compound & method & remark & formation energy [eV/atom] \\
\hline
Ge-As-S glass (17 at.% As and 10 at.% S, balance Ge) & ML-r2SCAN+D3 & a learned potential made the glass & -0.04 \\
amorphous Al48Si40Ta12 oxynitride with 32% N & ML-r2SCAN & a learned potential made the glass & -2.34 \\
amorphous As59Sr36Ti5 oxide & ML-r2SCAN & a learned potential made the glass & -2.43 \\
amorphous Te30Se70 & ML-r2SCAN+D3 & a learned potential made the glass & 0.08 \\
Si₂₂.₄La₁₄.₄Al₃.₂O₃₇.₈N₂₂.₂ glass & ML-r2SCAN & a learned potential made the glass & -2.53 \\
aluminum silicon lanthanum oxide glass (Al₀.₄Si₀.₃La₀.₃O₁.₆₅) & ML-r2SCAN & a learned potential made the glass & -3.28 \\
amorphous Si50Mg46Y4 oxynitride with 34% N & ML-r2SCAN & a learned potential made the glass & -2.29 \\
Si₂₄.₁La₁₀.₂Mg₃.₄O₅₃.₇N₈.₇ glass & ML-r2SCAN & a learned potential made the glass & -2.87 \\
tellurium aluminum yttrium oxide glass (Te₀.₆₉Al₀.₂₁Y₀.₁O₁.₈₄₅) & ML-r2SCAN & a learned potential made the glass & -1.94 \\
amorphous Si68La23Sr9 oxide & ML-r2SCAN & a learned potential made the glass & -3.16 \\
aluminum lanthanum silicon oxide glass (Al₀.₄₄La₀.₃₈Si₀.₁₈O₁.₅₉) & ML-r2SCAN & a learned potential made the glass & -3.36 \\
Ge-As-Ga-Se glass (23 at.% As, 17 at.% Ga and 17 at.% Se, balance Ge) & ML-r2SCAN+D3 & a learned potential made the glass & -0.16 \\